ML-r²SCAN predicts that ZnBe2Se3 (Cc) (at 300 K) has a Γ_4ph as a percentage of Γ_total for heat-carrying phonons of 6.
ML-r²SCAN shifted to the HSE06 gap predicts that PbRbCsF6 (P3m1, No. 156) has an absorption coefficient at 589 nm from direct transitions of 0 per μm.
ML-r²SCAN gives Ga3Y6TeSe2 (C2/m, No. 12) an imaginary part of the dielectric function at 633 nm of 10.
ML-r²SCAN predicts that RhPd2Ga5Ca10 (Imm2, No. 44) has an energy of cohesion of 3.3 eV atom⁻¹.
ML-r²SCAN with spin–orbit coupling predicts that C7H9ICuN (C2/c) has a linear-in-k valence-band spin-splitting parameter of 0.000 eV Å.
ML-r²SCAN gives Ga5Ir3Sr2 (Ibam, No. 72) a SOC-corrected cohesive energy of 4.3 eV atom⁻¹.
ML-r²SCAN+rVV10 predicts that Fr2Cs2OsPbBr12 (R-3m) has a Js of 0.02 T.
ML-r²SCAN gives AlPtZrSe2 (Cmc21, No. 36) a reflectance at 633 nm of 36 %.
ML-r²SCAN+rVV10 predicts that F-43m ZnSe(100) on Fm-3m TaN(100) has a shortest nearest-neighbor distance across the interface of 2.2 Å.
ML-r²SCAN gives AcRhCo2 (P41) an energy of cohesion of 4.8 eV atom⁻¹.
ML-r²SCAN gives Nb3Mg3Hf2Si (Cm, No. 8) a C11 of 167 GPa.
ML-DD-RSH-CAM gives the point defect V_As in GaK2As2 (P21/c, No. 14) (remark: further charges may be stable) a donor ionization energy (0/1+) of 1.0 eV.